HfMnSi (P6̄2m), V_Si (q = 0), Si-rich | ML-r²SCAN | formation energy 3.25 eV
Ca₄Mg₂V₄Ga₂O₂₁ (Cc), Vac_O (q = 0), O-rich | ML-r²SCAN | formation energy 0.02 eV
Fr2SeS3 (P21/c), neutral S vacancy, S-rich | ML-r²SCAN | formation energy 0.78 eV
YCo₄In₄ (P6₃/mmc), V_In (q = 0), In-rich | ML-r²SCAN | formation energy 1.38 eV
BaAgZr₂F₁₁ (I4₁/a), V_Ag (q = 0), Ag-rich | ML-r²SCAN | formation energy 1.07 eV
Ga₃TiO₆ (C2), V_O (q = 0), O-rich | ML-r²SCAN+U+rVV10 | formation energy 4.61 eV
Tb2Ni2Si (P4/mbm), neutral Tb vacancy, Tb-rich | ML-r²SCAN | formation energy 3.21 eV
AlVO4 (I-4), neutral V vacancy, V-rich | ML-r²SCAN | formation energy 13.01 eV
Al₂Mo₃O₁₂ (C2/c), V_O (q = 0), O-rich | ML-r²SCAN | formation energy 4.46 eV
NiCuSb (F-43m), neutral Cu vacancy, Cu-rich | ML-r²SCAN | formation energy 0.19 eV
ScLaO₃ (Pnma), V_Sc (q = 0), Sc-rich | ML-r²SCAN | formation energy 14.10 eV
KNH₂SO₃ (Pbcm), V_O (q = 0), O-rich | ML-r²SCAN | formation energy 2.51 eV
MnCu (P4/mmm), neutral Cu vacancy, Cu-rich | ML-r²SCAN | formation energy 1.36 eV
ScCuSi (P6̄2m), V_Si (q = 0), Si-rich | ML-r²SCAN | formation energy 2.64 eV
Y₃Mo₂N₆ (I4/mmm), V_N (q = 0), N-rich | ML-r²SCAN | formation energy 1.44 eV
LiMnPu₂O₈ (P6̄m2), V_O (q = 0), O-rich | ML-r²SCAN | formation energy 1.26 eV
Ag3Au (Pm-3m), neutral Ag vacancy, Ag-rich | ML-r²SCAN | formation energy 0.74 eV
SrF₂ (Pnma), V_F (q = 0), F-rich | ML-r²SCAN | formation energy 6.92 eV
C6H8N2O2 (P21/c), neutral C vacancy, C-rich | ML-r²SCAN | formation energy 0.39 eV
MnNbVO6 (P2/m), neutral O vacancy, O-rich | ML-r²SCAN+U | formation energy 3.51 eV
Ga₂O (P1̄), V_O (q = 0), O-rich | ML-r²SCAN | formation energy 4.07 eV
MgZn₂BeO₄ (I4̄2m), V_Zn (q = 0), Zn-rich | ML-r²SCAN | formation energy 6.45 eV
Y₂Mn₃Sn₅ (Cmc2₁), V_Y (q = 0), Y-rich | ML-GGA-PBEsol | formation energy 2.32 eV
ZrCuP (P4/nmm), V_Zr (q = 0), Zr-rich | ML-r²SCAN | formation energy 2.77 eV
MgTiO3 (R-3), neutral O vacancy, O-rich | ML-r²SCAN | formation energy 6.42 eV
Mg₂TeO (I4̄2d), V_Te (q = 0), Te-rich | ML-r²SCAN+rVV10 | formation energy 3.94 eV
PrMn3CuO8 (P-3), neutral Mn vacancy, Mn-rich | ML-r²SCAN+U | formation energy 6.55 eV
La₃YFe₄O₁₂ (Pm), V_O (q = 0), O-rich | ML-r²SCAN+U | formation energy 4.74 eV
Y₂₃ScFeSi₇ (P1), V_Si (q = 0), Si-rich | ML-r²SCAN | formation energy 3.01 eV
KTeAg₂ (Cmcm), V_Ag (q = 0), Ag-rich | ML-r²SCAN | formation energy 0.18 eV
Ag₅Li₃C (P6₃/mcm), V_Li (q = 0), Li-rich | ML-r²SCAN | formation energy 1.17 eV
Ca₄N₃ (I4/mmm), V_N (q = 0), N-rich | ML-r²SCAN | formation energy -0.15 eV